Machine-learned estimates follow: all values approximate what the named method would give, and none is a calculation or measurement. Some random noise has been added.

For C-ended W2C(110) (ζ-Fe2N structure) coated with K(110), with an amount of H equivalent to 2.00 ML at the boundary (remark: not checked against measurements), we find the surrogate r2SCAN relaxed work of adhesion to be 1.3 J/m².
The binding energy (separated minus paired, all defects neutral) obtained with surrogate HSE06 for the first-neighbour pair formed by one Mn atom in an interstitial position and one Mo atom in an interstitial position in SrTiO3 (I4/mcm) is 2.7 eV.
With surrogate r2SCAN, the work of separation after relaxation for Cu(001) deposited over Cl at 12.6 atoms per nm² on rutile-type MgF2(110) (remark: not checked against measurements) is 0.24 J/m2.
Surrogate r2SCAN+rVV10 predicts the work of adhesion (energy per area to part the interface into relaxed surfaces, leaving the impurity where the energy is lower) for Ir(001) in contact with IrO2(101) (rutile structure) across an interface containing 1/4 ML of B (remark: this method has passed no lab check, and failed one on pairs that react) to be 2.79 J/m².
Next is a pair of adjacent defects in Ge (Fd-3m) comprising a substitutional Be atom and the Bi-on-Ge substitution, where surrogate HSE06 puts the pair binding energy (neutral charge states, negative if unbound) at 1.4 eV.
This section concerns an extra W atom between lattice sites sitting between the Be film and the Si(110) surface (remark: an idealized interface), whose interfacial segregation energy in surrogate r2SCAN is -2.2 eV.
This section concerns one Hf atom in an interstitial position at the plane of contact between GdSi2 (ThSi2 type) and Ge(001) (remark: an idealized interface), whose minimum segregation energy (interface minus semiconductor interior, at the most favourable site) in surrogate r2SCAN is about -2.45 eV.
With the surrogate HSE06 functional, the pair binding energy (energy of the isolated neutral defects minus that of the neutral pair) for one Ni atom in an interstitial position immediately neighbouring substitutional Se on the Ge site in germanium works out to 1.05 eV.
